ML estimates for possibly hypothetical materials:

Calculations on MgMnLa14 (space group P4/mmm) with ML-DFT (r2SCAN) yield a predicted energy band gap of 0.00 eV.
Calculations on YMg4Cu (space group P1) with ML-DFT (r2SCAN) yield a predicted energy band gap of 0.00 eV.
Calculations on rhombohedral CaO12W4 (space group No. 166) with ML-DFT (r2SCAN) yield a predicted energy band gap of 0.00 eV.
With ML-DFT (r2SCAN), we obtain for orthorhombic Cd3MgS4 (space group No. 31) a predicted energy band gap of 2.20 eV.